In place of calculations or measurements, all entries below give a machine-learned model's estimate of what the named method would yield. Some random noise has been added.

ML-predicted r2SCAN | one P atom in place of a host Ge atom in the interfacial region of ZrPt3 (relaxed from COD 1522858)/Ge(110) (remark: an idealized interface) | segregation energy (negative when the best interface site is more stable than a site inside the semiconductor) | -1.5 eV
The entry for a single N interstitial located at the Si(111)/Sb boundary (remark: an idealized interface) records the ML-predicted r2SCAN segregation energy per dopant atom as about -1.3 eV.
For a system consisting of a single O interstitial at the junction of Au and Ge(111) (remark: an idealized interface), the ML-predicted r2SCAN dopant segregation energy (best interface site relative to the semiconductor interior, negative if the interface is preferred) is -0.4 eV.
The minimum segregation energy (interface minus semiconductor interior, at the most favourable site) obtained with ML-predicted r2SCAN for the P_Si substitutional defect where Y3Si5 (AlB2 type with ordered vacancies) meets SiGe(110) (remark: an idealized interface) is about -1.7 eV.
The ML-predicted r2SCAN value of the dopant segregation energy (positive if the dopant prefers the semiconductor interior to every interface site) for a single O interstitial at the interface that Si(111) forms with VRh3 (remark: an idealized interface) is about -0.4 eV.
Q: What is the ML-predicted r2SCAN dopant segregation energy for substitutional Ga on the Si site at the junction of amorphous SiO2 and Si(001) (remark: an idealized interface; a learned potential made the glass)? A: about 0.0 eV.
Estimated energy of segregation (dopant at the optimal interface site minus dopant in the semiconductor) for a substitutional Te atom where V2C meets Si(001) (remark: an idealized interface) (ML-predicted r2SCAN): -2.2 eV.
Turning to substitutional C at the Au/Si(110) interface (remark: an idealized interface), the ML-predicted r2SCAN segregation energy (best interface site versus semiconductor bulk, negative values favour pile-up) amounts to about -0.4 eV.
